Surrogate-model predictions

| formula | theory | remark | result |
|---|---|---|---|
| cubic Pd(111) grown on cubic Ni₃Ge(110) | estimated r²SCAN+rVV10 | - | ideal work of separation (W_sep) 4.16 J/m2 |
| cubic NdCd(111) grown on rhombohedral Bi(0001) | estimated r²SCAN+rVV10 | - | ideal work of separation (W_sep) 1.65 J/m2 |
| tetragonal Ba₄As₂O(001) grown on rhombohedral CaCO₃(101̄4) | estimated r²SCAN+rVV10 | - | ideal work of separation (W_sep) 0.58 J/m2 |
| hexagonal Zr₅Al₃C(101̄0) grown on orthorhombic Y₃Ge₅(001) | estimated r²SCAN+rVV10 | - | ideal work of separation (W_sep) 2.82 J/m2 |
| Rh(111) on Al-ended AlB2(0001) (aluminium diboride structure) | estimated r²SCAN+rVV10 | this method has passed no lab check, and failed one on pairs that react | separation work 5.14 J/m2 |
| P63/mcm Hf5Al3N(0001) on P63mc CdS(10-10) | estimated r²SCAN+rVV10 | this method failed a lab check: work of separation | ideal work of separation (W_sep) 2.28 J/m2 |
| rhombohedral Ba₂NF(011̄2) grown on tetragonal Sr₄As₂O(001) | estimated r²SCAN+rVV10 | - | ideal work of separation (W_sep) 0.68 J/m2 |
| hexagonal MgB₂(101̄0) grown on tetragonal Mo₂B(211) | estimated r²SCAN+rVV10 | - | ideal work of separation (W_sep) 5.24 J/m2 |
| film of Al(111) on Ti₅Si₃(101̄0) | estimated r²SCAN+rVV10 | this method has passed no lab check, and failed one on pairs that react | separation work 2.81 J/m2 |
| hexagonal Ti₅Si₃(101̄0) grown on cubic YNi₂(110) | estimated r²SCAN+rVV10 | - | ideal work of separation (W_sep) 4.69 J/m2 |
| orthorhombic Sc₂Te₃(001) grown on rhombohedral NaTmS₂(101̄4) | estimated r²SCAN+rVV10 | - | ideal work of separation (W_sep) 0.54 J/m2 |
| Pnma LaInO3(100) on P21/c HfO2(10-1) | estimated r²SCAN+rVV10 | - | ideal work of separation (W_sep) 1.64 J/m2 |